Rough figures, taken from calculations and perturbed at random

compound; symmetry; system; functional; result
cubic In2O3; -; 1NN complex of a single Ge atom replacing In with Ga occupying one In site; approximate HSE06; binding energy (positive if they attract) (Fermi level at mid-gap) -0.22 eV
hexagonal GaN; -; complex of fluorine on the nitrogen site and substitutional fluorine on the nitrogen sublattice; approximate HSE06; binding energy of the pair in charge state +2 1.06 eV
HfO2; Pca21; Y in place of one Hf atom beside a F atom occupying an O site; approximate HSE06; binding energy at E_F = mid-gap 0.5 eV
bulk 2H-MoS2; -; chlorine substituting for sulfur paired with an oxygen atom occupying a sulfur site; approximate HSE06; neutral binding energy 0.39 eV